ML-DFT (r2SCAN) gives amorphous Mg–Ni–B (49 at.% Mg, 6 at.% Ni and 45 at.% B) (remark: a learned potential made the glass; the modulus is about 15% above a fully relaxed glass's) a modulus of elasticity in tension of 82 GPa.
ML-r2SCAN+rVV10 predicts that amorphous Hf16Ag7S77 (remark: a learned potential made the glass) has a modulus of elasticity in tension of 28.2 GPa.
ML-r2SCAN+rVV10 predicts that amorphous Hf–La–Sb–S (12 at.% Hf, 9 at.% La, 45 at.% Sb and 34 at.% S) (remark: a learned potential made the glass) has a modulus of elasticity in tension of 40.3 GPa.
ML-r2SCAN+rVV10 gives amorphous Pb–Te (13 at.% Pb and 87 at.% Te) (remark: a learned potential made the glass) a modulus of elasticity in tension of 20.5 GPa.
ML-r2SCAN+rVV10 gives amorphous Si74H26 at 1.791 g/cm³ (remark: a learned potential made the glass) a modulus of elasticity in tension of 58 GPa.
ML-r2SCAN+rVV10 gives amorphous Si59B30Mg5Al6 oxide (remark: a learned potential made the glass) a modulus of elasticity in tension of 53 GPa.
ML-r2SCAN+rVV10 gives amorphous Hf37Ti27Ni27Y9 oxide (remark: a learned potential made the glass) a modulus of elasticity in tension of 130 GPa.
ML-r2SCAN+rVV10 predicts that amorphous Sb44Zn28Mg17Ga11 oxide (remark: a learned potential made the glass) has a modulus of elasticity in tension of 104 GPa.
ML-r2SCAN+rVV10 predicts that amorphous Ti-Ca-O-N (cation ratio Ti:Ca = 76:24, N/(N+O) = 0.58) (remark: a learned potential made the glass) has a modulus of elasticity in tension of 134 GPa.
ML-r2SCAN+rVV10 predicts that amorphous Si0.6B0.26Te0.14Ox (remark: a learned potential made the glass) has a modulus of elasticity in tension of 47.4 GPa.
ML-r2SCAN+rVV10 gives amorphous HfBOx (Hf:B = 88:12) (remark: a learned potential made the glass) a modulus of elasticity in tension of 143 GPa.
ML-r2SCAN+rVV10 gives amorphous Sn–As–Te (26 at.% Sn, 25 at.% As and 49 at.% Te) (remark: a learned potential made the glass) a modulus of elasticity in tension of 24.0 GPa.
ML-r2SCAN+rVV10 gives amorphous Hf–C–N (47 at.% Hf, 45 at.% C and 8 at.% N, 2.506 g/cm3) (remark: a learned potential made the glass) a modulus of elasticity in tension of 223 GPa.
ML-r2SCAN+rVV10 predicts that amorphous Ge–Sb–Se–S (13 at.% Ge, 26 at.% Sb, 37 at.% Se and 24 at.% S) (remark: a learned potential made the glass) has a modulus of elasticity in tension of 17.8 GPa.
ML-DFT (r2SCAN) predicts that amorphous Hf–Ir–Si (51 at.% Hf, 21 at.% Ir and 28 at.% Si) (remark: a learned potential made the glass; the modulus is about 15% above a fully relaxed glass's) has a modulus of elasticity in tension of 148 GPa.
ML-r2SCAN+rVV10 gives amorphous Sb12In2Te86 (remark: a learned potential made the glass) a modulus of elasticity in tension of 20.2 GPa.
ML-DFT (r2SCAN) gives amorphous Pt–Si–P–Se (4 at.% Pt, 7 at.% Si, 26 at.% P and 63 at.% Se) (remark: a learned potential made the glass; the modulus is about 15% above a fully relaxed glass's) a modulus of elasticity in tension of 16.0 GPa.
ML-r2SCAN+rVV10 gives amorphous B–C (22 at.% B and 78 at.% C, 2.977 g/cm3) (remark: a learned potential made the glass) a modulus of elasticity in tension of 605 GPa.
ML-r2SCAN+rVV10 predicts that amorphous Ge0.75Nb0.21Ti0.04Ox (remark: a learned potential made the glass) has a modulus of elasticity in tension of 47.8 GPa.
ML-r2SCAN+rVV10 gives amorphous As–Te–S (8 at.% As, 82 at.% Te and 10 at.% S) (remark: a learned potential made the glass) a modulus of elasticity in tension of 18.7 GPa.
ML-r2SCAN+rVV10 predicts that amorphous Si0.73B0.17Zr0.1Ox (remark: a learned potential made the glass) has a modulus of elasticity in tension of 57 GPa.
ML-r2SCAN+rVV10 gives amorphous Hf71Al16Zr13 oxynitride with 19% N (remark: a learned potential made the glass) a modulus of elasticity in tension of 158 GPa.
ML-r2SCAN+rVV10 gives amorphous Si-Y-O-N (cation ratio Si:Y = 96:4, N/(N+O) = 0.37) (remark: a learned potential made the glass) a modulus of elasticity in tension of 131 GPa.
ML-r2SCAN+rVV10 predicts that amorphous La43Ga37Ag20 oxide (remark: a learned potential made the glass) has a modulus of elasticity in tension of 77 GPa.